Task: estimate the ML-HSE06+SOC result for the ZnSe0.5Te0.5/InAs0.25P0.75 heterojunction, (110) orientation, at the in-plane lattice constant of GaAs0.375Sb0.625 (remark: this method failed a lab check).
Answer: ΔEv (ZnSe0.5Te0.5 relative to InAs0.25P0.75) -0.10 eV

Q: What does ML-HSE06+SOC give for the GaAs0.5Sb0.5/Al0.25Ga0.75As0.5Sb0.5 heterojunction, (001) orientation, at the in-plane lattice constant of GaAs (remark: this method failed a lab check)?
A: The ΔEv (GaAs0.5Sb0.5 relative to Al0.25Ga0.75As0.5Sb0.5) is 0.11 eV.